As<sub>4</sub>Cr<sub>5</sub>Se (Immm), (103) slab
functional: ML-r2SCAN+rVV10
E<sub>vac</sub> − E<sub>F</sub>: 4.7 eV

a-Al–Si–B–Ba–O–N (17.7 at.% Al, 15.6 at.% Si, 6.3 at.% B, 2.5 at.% Ba, 34.1 at.% O and 23.7 at.% N)
functional: ML-r2SCAN with HSE06's shift
remark: a learned potential made the glass; this method failed a lab check
predicted Tauc gap: 5.0 eV